film of Fdd2 Sr3P4(110) on I4_1/amd TiO2(112) / ML-r²SCAN+rVV10 with HSE06 band edges / Ev(Sr3P4) - Ev(TiO2): 3.09 eV
Fm-3m Mg2Si(111) on Cmce P(010) / ML-r²SCAN+rVV10 with HSE06 band edges / Ev(Mg2Si) - Ev(P): 0.07 eV
film of Pn-3m SiC2N4(100) on P4_2/mnm ZnSb2O6(100) / ML-r²SCAN+rVV10 with HSE06 band edges / Ev(SiC2N4) - Ev(ZnSb2O6): 1.53 eV
film of Pnma YScO3(100) on F-43m GaAs(110) / ML-r²SCAN+rVV10 with HSE06 band edges / Ev(YScO3) - Ev(GaAs): -3.13 eV
film of R-3m CdCN2(01-12) on P-43m Cu3NbS4(110) / ML-r²SCAN+rVV10 with HSE06 band edges / Ev(CdCN2) - Ev(Cu3NbS4): -0.37 eV
film of I4_1/a CaMoO4(112) on F-43m InP(100), coincidence cell 2 / ML-r²SCAN+rVV10 with HSE06 band edges / Ev(CaMoO4) - Ev(InP): -3.74 eV
P-3m1 La2O3(01-11) on Fm-3m SnTe(100), fit 4 / ML-r²SCAN+rVV10 with HSE06 band edges / Ev(La2O3) - Ev(SnTe): -3.13 eV
film of Fm-3m NaI(110) on P-3m1 TiS2(0001) / ML-r²SCAN+rVV10 with HSE06 band edges / Ev(NaI) - Ev(TiS2): -0.16 eV
P63mc CdS(10-10) on Pa-3 SrN2O6(100) / ML-r²SCAN+rVV10 with HSE06 band edges / Ev(CdS) - Ev(SrN2O6): 3.08 eV
film of I-42d MgGeAs2(110) on Cmcm BaPdS2(110) / ML-r²SCAN+rVV10 with HSE06 band edges / Ev(MgGeAs2) - Ev(BaPdS2): 0.52 eV
film of I-42d AgAlTe2(101) on Fm-3m NaCl(100) / ML-r²SCAN+rVV10 with HSE06 band edges / Ev(AgAlTe2) - Ev(NaCl): 3.08 eV
F-43m BeSe(110) on P-3m1 CaMg2N2(0001) / ML-r²SCAN+rVV10 with HSE06 band edges / Ev(BeSe) - Ev(CaMg2N2): -2.12 eV